Properties predicted by machine learning for materials that may not exist (not first-principles results).

amorphous Co0.46Ni0.29Hf0.06B0.19 was studied in ML-DFT-r2SCAN (remark: a learned potential made the glass), where its mean bond distance equals 2.437 Å.

Within ML-r2SCAN+rVV10, amorphous Zr0.35Al0.34Hf0.31O1.83 (remark: a learned potential made the glass) is found to have a mean bond distance of 2.036 Å.